Throughout this document, values are a machine-learned model's estimates of what the named functional would produce, not calculations or measurements. Some random noise has been added.

Surrogate HSE06 puts the binding energy (neutral pair relative to its separate neutral parts, positive if bound) for F at a site normally held by O and Pt at an interstitial site on neighbouring sites in Y2O3 (Ia-3) at about 1.11 eV.
Next is a defect pair in GeO2 (P42/mnm) with the Al_Ge substitutional defect next to an interstitial Fe atom (remark: all defects neutral), where surrogate HSE06 puts the pairwise binding energy at 3.7 eV.
Estimated binding energy (neutral pair relative to its separate neutral parts, positive if bound) for Ca substituting for Mo paired with one Zn atom in place of a host Mo atom at nearest-neighbour distance in monolayer MoSe2 (surrogate HSE06): 1.0 eV.
Surrogate HSE06 pair dissociation energy (energy needed to split the neutral pair into isolated neutral defects) for interstitial F as a nearest neighbour of a single Sb atom replacing N in Si2N2O (Cmc21): about 0.8 eV.
